Estimated by a model fitted to DFT

With surrogate hybrid DFT (HSE06), we obtain for a pair made of lutetium substituting for hafnium and tungsten substituting for hafnium in hafnium(IV) oxide (HfO2) (Pca21) an association energy for Lu(Hf)^-1 + W(Hf)^-4 → (Lu(Hf)–W(Hf))^-5 (positive = bound) of -0.38 eV.

Calculations on carbon diffusing interstitially in zircon-type ZrSiO4 (I41/amd) (2- charge state) with ML-hybrid DFT (HSE06) yield a migration barrier of 1.36 eV.

Calculations on a pair made of calcium substituting for indium and titanium substituting for indium in bixbyite diindium trioxide with ML-hybrid DFT (HSE06) (remark: shallow levels aren't counted) yield a donor level (+1/0) above Ev of 0.37 eV.

With ML-predicted hybrid DFT (HSE06), we obtain for zirconium-vacancy-assisted migration of zirconium-site boron in tetragonal zirconium(IV) oxide (P42/nmc) (5- charge state) a migration barrier of 2.4 eV.

Calculations on a pair made of a hydrogen interstitial defect and a potassium interstitial defect in zinc-blende SiGe (F-43m) (ordered alloy structure) with ML-predicted hybrid DFT (HSE06) (remark: shallow levels aren't counted) yield a transition level (+2/0) above Ev of 0.08 eV.

With estimated hybrid DFT (HSE06), we obtain for tungsten diffusing interstitially in cuprite red copper oxide (Pn-3m) (4+ charge state) a migration barrier of 1.28 eV.

With ML-predicted DFT (r2SCAN), we obtain for gallium-vacancy-assisted migration of gallium-site tungsten in gallium mononitride (GaN) (2- charge state) a migration barrier of 2.6 eV.

With ML-estimated hybrid DFT (HSE06), we obtain for a pair made of fluorine substituting for oxygen and magnesium substituting for hafnium in zircon-type hafnium(IV) silicate an association energy for F(O)^+1 + Mg(Hf)^-2 → (F(O)–Mg(Hf))^-1 (positive = bound) of 1.37 eV.

With estimated hybrid DFT (HSE06), we obtain for Cu on C's site next to interstitial K in 3C-SiC (F-43m) an association energy for neutral pair from neutral constituents (positive = bound) of 2.15 eV.

Calculations on a pair made of a magnesium antisite on the oxygen site and tin substituting for magnesium in magnesium monoxide (MgO) with surrogate hybrid DFT (HSE06) yield an association energy for EF at the VBM (positive = bound) of -2.25 eV.

Calculations on iodine diffusing interstitially in bixbyite scandium sesquioxide (Ia-3) (1- charge state) with ML-estimated DFT (r2SCAN) yield a migration barrier of 1.68 eV.

With ML-predicted hybrid DFT (HSE06), we obtain for a pair made of iron substituting for zirconium and a missing oxygen atom in hafnium zirconate (HfZrO4) (Pc) (ordered alloy structure) an association energy for neutral pair from neutral constituents (positive = bound) of 4.78 eV.

Calculations on a pair made of beryllium substituting for silicon and sodium substituting for silicon in sinoite (disilicon dinitride oxide) with estimated hybrid DFT (HSE06) (remark: shallow levels aren't counted) yield a transition level (−3/−4) above Ev of 3.43 eV.

Calculations on a pair made of a bromine substitutional and a zinc substitutional in carbon (C) (Fd-3m) with surrogate hybrid DFT (HSE06) yield an association energy for Br(C)^+2 + Zn(C)^0 → (Br(C)–Zn(C))^+2 (positive = bound) of 4.43 eV.

With ML-estimated hybrid DFT (HSE06), we obtain for Fe on Al's site next to Sc on Al's site in wurtzite AlN (P63mc) an association energy for Fe(Al)^0 + Sc(Al)^0 → (Fe(Al)–Sc(Al))^0 (positive = bound) of 0.05 eV.

With ML-predicted DFT (r2SCAN), we obtain for hydrogen diffusing interstitially in bulk 2H-tungsten(IV) selenide (P63/mmc) (1- charge state) a migration barrier of 0.97 eV.

Calculations on O on Te's site next to a vacancy of Cd in zinc-blende CdTe (F-43m) with estimated hybrid DFT (HSE06) yield an association energy for neutral pair from neutral constituents (positive = bound) of 0.43 eV.

Calculations on chromium diffusing interstitially in corundum aluminum(III) oxide (R-3c) (2+ charge state) with ML-predicted hybrid DFT (HSE06) yield a migration barrier of 3.74 eV.

Calculations on a pair made of carbon substituting for beryllium and a chromium interstitial defect in wurtzite beryllium monoxide with estimated hybrid DFT (HSE06) yield an association energy for C(Be)^0 + Cr(i)^+1 → (C(Be)–Cr(i))^+1 (positive = bound) of 2.42 eV.

Calculations on C on O's site next to Ti on Sn's site in rutile SnO2 (P42/mnm) with ML-predicted hybrid DFT (HSE06) yield an association energy for neutral pair from neutral constituents (positive = bound) of 0.48 eV.

Calculations on a pair made of tin substituting for gallium and a fluorine interstitial defect in monoclinic gallium sesquioxide with ML-predicted hybrid DFT (HSE06) yield an association energy for Sn(Ga)^+1 + F(i)^0 → (Sn(Ga)–F(i))^+1 (positive = bound) of 0.02 eV.

Calculations on Ba on W's site next to Cl on S's site in 2H-WS2 (P63/mmc) with surrogate hybrid DFT (HSE06) yield an association energy for EF at midgap (positive = bound) of 1.6 eV.

Calculations on a pair made of indium substituting for gallium and a nickel interstitial defect in gallium monophosphide (GaP) with estimated hybrid DFT (HSE06) yield an association energy for In(Ga)^0 + Ni(i)^+2 → (In(Ga)–Ni(i))^+2 (positive = bound) of 0.03 eV.

Calculations on nickel diffusing interstitially in zinc-blende boron monoarsenide (F-43m) (1+ charge state) with ML-predicted DFT (r2SCAN) yield a migration barrier of 1.1 eV.